Surrogate-model predictions

Calculations on Alᵢ migration in AsGa (F4̄3m) (zinc-blende, neutral charge state) with ML-estimated r²SCAN yield a migration barrier of 1.27 eV.
With ML-HSE06, we obtain for interstitial Fe next to interstitial Na in diamond cubic Si (Fd-3m) an Eb (energy cost of separating the pair) for Fermi energy at the valence band edge of -0.25 eV.
With ML-HSE06, we obtain for a K–N defect pair (Kᵢ–N_Si) in 4H-CSi (P6₃mc) (remark: shallow levels aren't counted) an ε(2+/+) − Ev of 1.17 eV.
With surrogate HSE06, we obtain for a Cr–vacancy defect pair (Crᵢ–Vac_O) in rutile GeO₂ (P4₂/mnm) an Eb (energy cost of separating the pair) for neutral pair from neutral constituents of 1.67 eV.
With ML-predicted HSE06, we obtain for a H–Mo defect pair (Hᵢ–Mo_In) in bixbyite In₂O₃ (Ia3̄) (remark: shallow levels aren't counted) an Ec − ε(2+/+) of 0.01 eV.
With surrogate HSE06, we obtain for a H–S defect pair (Hᵢ–S_N) in beta-N₄Si₃ (remark: shallow levels aren't counted) an ε(0/2-) − Ev of 5.2 eV.
Calculations on a Pd–P defect pair (Pd_C–P_C) in cubic diamond (C) with surrogate HSE06 yield an Eb (energy cost of separating the pair) for P_C⁺ + Pd_C⁰ → (P_C–Pd_C)⁺ of -0.22 eV.
Calculations on Mo on Hf's site next to interstitial Cr in monoclinic HfO2 (P21/c) with surrogate HSE06 yield an Eb (energy cost of separating the pair) for neutral pair from neutral constituents of 0.61 eV.
Calculations on a Li–Zr defect pair (Liᵢ–Zr_Be) in α-BeO with surrogate HSE06 (remark: shallow levels aren't counted) yield an ε(2+/+) − Ev of 5.26 eV.
With ML-predicted HSE06, we obtain for a Li–B defect pair (Li_Ti–B_Ti) in anatase (O₂Ti) (remark: shallow levels aren't counted) an ε(0/-) − Ev of 1.25 eV.
Calculations on a Fe–C defect pair (Fe_Si–C_Si) in low quartz (O₂Si) with surrogate HSE06 (remark: shallow levels aren't counted) yield an Ec − ε(0/-) of 5.38 eV.
Calculations on Biᵢ migration in O₃Y₂ (Ia3̄) (bixbyite, 1+ charge state) with surrogate HSE06 yield a migration barrier of 1.16 eV.
With estimated HSE06, we obtain for a Te–Sc defect pair (Te_N–Sc_Ga) in wurtzite GaN (remark: shallow levels aren't counted) an ε(2+/+) − Ev of 0.31 eV.
Calculations on a Nb–I defect pair (Nb_Zr–I_O) in monoclinic O₂Zr with ML-estimated HSE06 (remark: shallow levels aren't counted) yield an ε(0/2-) − Ev of 4.87 eV.
With ML-predicted HSE06, we obtain for N migration by the interstitial mechanism in YOF (R-3m) (rhombohedral, charge +1) a migration barrier of 1.62 eV.
With estimated HSE06, we obtain for B on Al's site next to O on N's site in wurtzite AlN (P63mc) (remark: shallow levels aren't counted) an Ec − ε(+/-) of 0.55 eV.
With ML-estimated HSE06, we obtain for a Ni–Cu defect pair (Ni_W–Cu_W) in 2H-Se₂W (remark: shallow levels aren't counted) an ε(2-/3-) − Ev of 1.29 eV.
Calculations on C migration by the interstitial mechanism in SnO (P4/nmm) (tetragonal, charge +4) with ML-r²SCAN yield a migration barrier of 1.22 eV.
Calculations on As on O's site next to interstitial Na in alpha-Al2O3 (R-3c) with ML-predicted HSE06 (remark: shallow levels aren't counted) yield an ε(4+/3+) − Ev of 1.14 eV.
With ML-HSE06, we obtain for a H–Zn defect pair (Hᵢ–Zn_La) in hexagonal La₂O₃ (P3̄m1) an Eb (energy cost of separating the pair) for Zn_La⁰ + Hᵢ⁺ → (Zn_La–Hᵢ)⁺ of 0.68 eV.
With estimated r²SCAN, we obtain for Taᵢ migration in Ga₂O₃ (C2/m) (β-phase, 2+ charge state) a migration barrier of 1.51 eV.
Calculations on a Co–Al defect pair (Coᵢ–Al_Mg) in periclase (MgO) with surrogate HSE06 (remark: shallow levels aren't counted) yield an ε(3+/2+) − Ev of 2.59 eV.
Calculations on a Ti–Cd defect pair (Ti_B–Cd_B) in h-BN with ML-predicted HSE06 (remark: shallow levels aren't counted) yield an ε(-/2-) − Ev of 5.27 eV.
Calculations on a Mn–Mn defect pair (Mnᵢ–Mn_Ga) in cubic GaSb with surrogate HSE06 yield an Eb (energy cost of separating the pair) for Fermi energy at the valence band edge of 0.75 eV.
With ML-estimated HSE06, we obtain for a Si–N defect pair (Si_Sn–N_O) in rutile O₂Sn (P4₂/mnm) an Eb (energy cost of separating the pair) for N_O⁻ + Si_Sn⁰ → (N_O–Si_Sn)⁻ of -0.13 eV.
Calculations on a Fe–N defect pair (Feᵢ–N_O) in GaInO₄Zn (P2/m) (an ordered alloy) with ML-HSE06 (remark: shallow levels aren't counted) yield an Ec − ε(+/0) of 0.62 eV.
With estimated HSE06, we obtain for a Sc–Ga defect pair (Sc_Hf–Ga_Hf) in ordered Hf₀.₅Zr₀.₅O₂ (Pc) (an ordered alloy) (remark: shallow levels aren't counted) an ε(0/2-) − Ev of 1.24 eV.
With ML-predicted HSE06, we obtain for a vacancy–Be defect pair (Vac_Hf–Be_Si) in zircon-type HfO₄Si an Eb (energy cost of separating the pair) for Be_Si²⁻ + Vac_Hf²⁻ → (Be_Si–Vac_Hf)⁴⁻ of -0.27 eV.
With estimated r²SCAN, we obtain for the P–vacancy pair moving on the O sublattice in OZn (P6₃mc) (wurtzite, 3+ charge state) a migration barrier of 1.63 eV.
Calculations on a Sn–N defect pair (Sn_La–N_O) in rhombohedral AlLaO₃ (R3̄c) with ML-HSE06 (remark: shallow levels aren't counted) yield an ε(0/2-) − Ev of 4.12 eV.
Calculations on Br on As's site next to Te on As's site in cubic BAs (F-43m) with surrogate HSE06 yield an Eb (energy cost of separating the pair) for Fermi energy at the conduction band edge of 0.16 eV.
Calculations on a Na–Li defect pair (Na_Sr–Li_Sr) in tetragonal O₃SrTi with ML-estimated HSE06 yield an Eb (energy cost of separating the pair) for neutral pair from neutral constituents of 0.12 eV.